# Output of a DFT surrogate for real and hypothetical materials (not calculations)

crystalline W3YC4 on amorphous ZrO2 with 7 O/nm² between them | ML-r2SCAN (remark: a learned potential made the glass) | unrelaxed Wad 3.1 J m-2